Y2MgMnO6 (P21/c)
functional: ML-r²SCAN
estimated band gap: 2.90 eV

Mn2GaCo2Si2Tc3Ir2 (R3m)
functional: ML-r²SCAN
bulk modulus B: 240 GPa

Ga3Pt2 (Fdd2)
functional: ML-r²SCAN
bulk modulus B: 148 GPa

Zr6In2N (Fm-3m)
functional: ML-r²SCAN
formation energy from the elements: -0.65 eV per atom

β-Al1.5In0.5O3/β-Ga2O3 heterojunction, coherently strained to (001)-oriented β-Al1.5Ga0.5O3
functional: an ML model of a dielectric-dependent hybrid+SOC
remark: this method failed a lab check
valence band offset E_v(β-Al1.5In0.5O3) − E_v(β-Ga2O3): -0.15 eV

Ga10Sc6YN17 (P-1)
functional: ML-r²SCAN
effective mass of a hole (m*_h): 1.47 mₑ

amorphous La22Ba8Se70 (at.%)
functional: ML-r2SCAN with HSE06's shift
remark: a learned potential made the glass; this method failed a lab check
estimated Tauc bandgap E_g: 2.06 eV

Ta2Co on SiGe(110)
functional: ML-r²SCAN
interface energy E_int: 0.55 J/m2

WRb2Br6 (P-1)
functional: ML-r2SCAN+rVV10
formation energy from the elements: -1.28 eV per atom

MgV2O2F8 (C2/m)
functional: ML-r2SCAN+rVV10
remark: without LO-TO splitting
highest phonon wavenumber at q = 0 (without LO–TO splitting): 1113 cm⁻¹

film of a-Ti0.9Er0.1O1.95 on ML MoS2
functional: ML-r2SCAN with hybrid band edges
remark: a learned potential made the glass; this method failed a lab check; 4f levels left out
electron injection barrier: 0.60 eV

AgSi4Se8 (R-3m)
functional: ML-r2SCAN+rVV10
Drude plasma energy ħΩ_p: 2.14 eV